Al1 Ir1 Se3 (space group R3m, No. 160) (temperature: 300) was studied in ML-r²SCAN+rVV10, where its direction-averaged phonon thermal conductivity of the isotopically pure crystal at 300 K from the Boltzmann transport equation with r2SCAN equals 28.2 W/m·K.
Cr1 O8 V1 W2 (space group Cmmm, No. 65) was studied in ML-r²SCAN+U, where its electron effective mass equals 1.45 mₑ.
a 3C-SiC channel with a Sm₀.₆Zr₀.₄O₁.₇ dielectric was studied in ML-r²SCAN with hybrid band edges (remark: a learned potential made the glass; this method failed a lab check; 4f levels left out), where its conduction band offset (Sm₀.₆Zr₀.₄O₁.₇ minus 3C-SiC) equals 2.60 eV.
Within ML-DFT-r2SCAN, non-crystalline AlSrOxNy (Al:Sr = 81:19, O:N = 70:30) (remark: a learned potential made the glass) is found to have a static dielectric constant of 10.0.
the Ta₃N₅(011)/Cu(111) interface was studied in ML-r²SCAN+rVV10 with HSE06 band edges, where its n-SBH equals 0.10 eV.
Co1 O4 Sb1 (space group P6₃22, No. 182) was studied in ML-r²SCAN+U, where its hole effective mass mh* equals 3.4 mₑ.
Within ML-DFT-r2SCAN, Sn3CO4 (space group Cmcm) is found to have a static εr of 13.9.
Cl_O in zinc orthostannate (space group Imma, No. 74) was studied in ML-r²SCAN with HSE06 band edges (remark: further charges may be stable), where its (+/0) CTL above the VBM equals 2.78 eV.
Within ML-DFT-r2SCAN, the Al1 Ir4 Ta3 (101̄2) surface (space group P6₃/mmc, No. 194) is found to have an E_vac − EF of 4.41 eV.
Cu1 Mn5 Rb1 S12 V1 (space group Imma, No. 74) was studied in ML-DFT-r2SCAN, where its intrinsic resistivity at 300 K equals 132 μΩ·cm.
Mg3 Mn1 Te4 (space group P2/c, No. 13) was studied in ML-DFT-r2SCAN (remark: without LO-TO splitting), where its highest Γ-point phonon frequency equals 236 cm⁻¹.
Zr(0001) (P6₃/mmc) covered by Ag(111) (Fm3̄m) was studied in ML-r²SCAN+rVV10 (remark: this method failed a lab check), where its work of separation per unit area equals 2.99 J m-2.
a Ti₂AlN(0001) (P6₃/mmc) contact on K₂PtS₂(001) (Immm) was studied in ML-r²SCAN+rVV10 with HSE06 band edges (remark: this method failed a lab check), where its n-SBH equals 1.89 eV.
Within ML-DFT-r2SCAN, a film of Pb₃Zr on Al₂O₃ (remark: a learned potential made the glass) is found to have a work per unit area to separate the interface without relaxation of 0.43 J m-2.
Within ML-DFT-r2SCAN, B4 Fe1 Mn2 Ni1 (space group Pmma, No. 51) is found to have a shear elastic modulus of 166 GPa.
Nb1 Sb2 Si2 Ti1 (space group P4mm, No. 99) was studied in ML-DFT-r2SCAN, where its shear elastic modulus equals 99 GPa.
Bi1 Ge1 La3 Y3 (space group R3̄m, No. 166) was studied in ML-DFT-r2SCAN, where its shear elastic modulus equals 25.8 GPa.
Within ML-r²SCAN, from the Fermi surface, Er1 Hf2 P3 Ti4 (space group Pmm2, No. 25) is found to have an average plasma frequency ωp of 2.73 eV.
Within ML-DFT-r2SCAN, Sb/Cu site exchange in Cu2 O2 S1 Sb2 Se1 (space group P4mm, No. 99) (charge: 0) is found to have a defect formation energy E_form of a closely spaced antisite pair of 2.36 eV.
Cd3Nb5O14N (space group Pc) was studied in ML-r²SCANh, where its static εr equals 52.6.
N vacancy in TaSiN2H (space group P3m1) was studied in ML-DFT-HSE06 (remark: further charges may be stable), where its acceptor ionization energy (0/-) equals 1.11 eV.
Vac_S⁰ in In1 S1 Si1 (space group R3̄m, No. 166) (S-rich growth conditions) was studied in ML-r²SCAN+D4, where its E_form equals 2.75 eV.
the Cs1 O8 P2 Ru1 (101̄4) surface (space group P3̄, No. 147) was studied in ML-DFT-r2SCAN, where its E_vac − E_VBM equals 6.98 eV.
the interface of β-AlGaO₃ with β-Al₀.₂₅In₀.₂₅Ga₁.₅O₃, strained to β-Al₀.₅Ga₁.₅O₃ (001) was studied in an ML model of a dielectric-dependent hybrid with spin–orbit coupling (remark: this method failed a lab check), where its conduction-band edge of β-Al₀.₂₅In₀.₂₅Ga₁.₅O₃ above that of β-AlGaO₃ equals -0.96 eV.